Values estimated by a neural network for real and hypothetical materials.

ML-r2SCAN+rVV10 run on amorphous zinc-tellurium (7 at.% Zn and 93 at.% Te) (remark: a learned potential made the glass) finished: dens. = 5.72 g cm⁻³